Neural-network predictions for possibly hypothetical materials.

Calculations on a-AsSbPTe (atomic ratio As:Sb:P:Te = 20:35:13:32) with ML-r²SCAN+rVV10 (remark: a learned potential made the glass) yield a ρ of 5.55 g/cm^3.
Calculations on amorphous Hf43Zr36Y21 oxide with ML-r²SCAN+rVV10 (remark: a learned potential made the glass) yield a ρ of 7.18 g/cm^3.
Calculations on a-GeSiSbS (atomic ratio Ge:Si:Sb:S = 15:4:28:53) with ML-r²SCAN+rVV10 (remark: a learned potential made the glass) yield a ρ of 3.78 g/cm^3.
Calculations on a-Si17.3Lu11.6Hf6.3O64.7 with ML-r²SCAN+rVV10 (remark: a learned potential made the glass) yield a ρ of 5.79 g/cm^3.
Calculations on amorphous Zn52In24Si24 oxide with ML-r²SCAN+rVV10 (remark: a learned potential made the glass) yield a ρ of 5.07 g/cm^3.
Calculations on a-W24.4Mg1.3O74.4 with ML-r²SCAN+rVV10 (remark: a learned potential made the glass) yield a ρ of 5.35 g/cm^3.
With ML-r²SCAN+rVV10, we obtain for a-Hf–Al–O–N (33.7 at.% Hf, 1.4 at.% Al, 55.8 at.% O and 9.1 at.% N) (remark: a learned potential made the glass) a ρ of 9.54 g/cm^3.
With ML-r²SCAN+rVV10, we obtain for a-Hf22.2Ta6Al5O66.8 (remark: a learned potential made the glass) a ρ of 8.53 g/cm^3.
With ML-r²SCAN+rVV10, we obtain for a-In30.6Zn5.4Ga4.1Pb1.2O58.7 (remark: a learned potential made the glass) a ρ of 6.68 g/cm^3.
Calculations on amorphous Y59Ir41 oxide with ML-r²SCAN+rVV10 (remark: a learned potential made the glass) yield a ρ of 6.82 g/cm^3.
With ML-r²SCAN+rVV10, we obtain for a-W12.8Sn10.5Zn8.6O68.1 (remark: a learned potential made the glass) a ρ of 6.28 g/cm^3.
With ML-r²SCAN+rVV10, we obtain for a-YZnSe (atomic ratio Y:Zn:Se = 44:20:36) (remark: a learned potential made the glass) a ρ of 5.29 g/cm^3.
With ML-r²SCAN+rVV10, we obtain for a-BaPS (atomic ratio Ba:P:S = 62:5:33) (remark: a learned potential made the glass) a ρ of 4.57 g/cm^3.
With ML-DFT-r2SCAN, we obtain for amorphous La72Mo14Cu14 (remark: a learned potential made the glass) a ρ of 6.64 g/cm^3.
With ML-r²SCAN+rVV10, we obtain for a-GaSbTeSe (atomic ratio Ga:Sb:Te:Se = 12:23:25:40) (remark: a learned potential made the glass) a ρ of 5.30 g/cm^3.
Calculations on a-Ta21.7Ge6B2.4O69.9 with ML-r²SCAN+rVV10 (remark: a learned potential made the glass) yield a ρ of 6.49 g/cm^3.